These calculated values have been blurred a little, so none is exact.

For a system consisting of a cubic MgRh$_{2}$O$_{4}$(110)/cubic BeSe(110) heterostructure, the approximate r2SCAN+rVV10 with HSE06 band edges conduction offset (film less substrate) is about -1.0 eV.
For a cubic CdO(100)/rhombohedral InSe(0001) heterostructure, the conduction offset (film less substrate) expected from approximate r2SCAN+rVV10 with HSE06 band edges is 0.22 eV.
For the conduction offset (film less substrate) of an orthorhombic Pb$_{3}$O$_{4}$(100)/cubic Ge(110) heterostructure, approximate r2SCAN+rVV10 with HSE06 band edges yields -0.3 eV.
For a rhombohedral RbSmS$_{2}$(10$\bar{1}$4)/tetragonal Si$_{3}$Ge(210) [diamond structure (310)] heterostructure (remark: 4f levels left out), the approximate r2SCAN+rVV10 with HSE06 band edges conduction offset (film less substrate) is about 0.9 eV.
This section concerns an orthorhombic Na$_{2}$PtO$_{2}$(001)/tetragonal CuInTe$_{2}$(110) heterostructure, whose conduction offset (film less substrate) in approximate r2SCAN+rVV10 with HSE06 band edges is 2.1 eV.
Q: What is the approximate r2SCAN+rVV10 with HSE06 band edges conduction offset (film less substrate) for a cubic Cu$_{3}$TaS$_{4}$(110)/rhombohedral BiAlO$_{3}$(11$\bar{2}$0) heterostructure? A: 0.47 eV.
The conduction offset (film less substrate) for P4/nmm TmOI(001) on Fm-3m PbSe(100) (remark: 4f levels left out), according to approximate r2SCAN+rVV10 with HSE06 band edges, is about 1.15 eV.
For a tetragonal SnF$_{4}$(001)/orthorhombic PtF$_{4}$(100) heterostructure, the approximate r2SCAN+rVV10 with HSE06 band edges conduction offset (film less substrate) is 0.24 eV.
The short answer is that the approximate r2SCAN+rVV10 with HSE06 band edges conduction offset (film less substrate) for P63/mmc BaAgP(10-10) on I-43d Th3P4(100) is 1.53 eV.
The predicted conduction offset (film less substrate) for a cubic KF(100)/tetragonal BaTiO$_{3}$(100) heterostructure, using approximate r2SCAN+rVV10 with HSE06 band edges, is about 2.26 eV.
In approximate r2SCAN+rVV10 with HSE06 band edges, the conduction offset (film less substrate) associated with a cubic CdSe(111)A/hexagonal MoS$_{2}$(0001) heterostructure is about 0.24 eV.
For a tetragonal Ba$_{4}$Sb$_{2}$O(101)/cubic BaTe(100) heterostructure, the conduction offset (film less substrate) at the approximate r2SCAN+rVV10 with HSE06 band edges level of theory is -0.04 eV.
For a tetragonal Cu$_{2}$ZnSiTe$_{4}$(001)/orthorhombic BiInO$_{3}$(110) heterostructure, the approximate r2SCAN+rVV10 with HSE06 band edges conduction offset (film less substrate) is -0.72 eV.
When an orthorhombic ZrO$_{2}$(210)/tetragonal CuGaS$_{2}$(101) heterostructure is treated with approximate r2SCAN+rVV10 with HSE06 band edges, the conduction offset (film less substrate) is about 0.4 eV.
Next is a trigonal GeO$_{2}$(10$\bar{1}$1)/cubic RuSi(100) heterostructure, where approximate r2SCAN+rVV10 with HSE06 band edges puts the conduction offset (film less substrate) at about 1.3 eV.
